Estimates for ideal, clean interfaces

cubic ErAuSn(110) on top of monoclinic HgCdO₂(100) was studied in estimated r²SCAN+rVV10, where its ideal work of separation (W_sep) equals 2.47 J m⁻².

P-4m2 AlInP2(100) [zincblende (110)] on Fm-3m Li2Te(111) was studied in estimated r²SCAN+rVV10, where its ideal work of separation (W_sep) equals 0.5 J m⁻².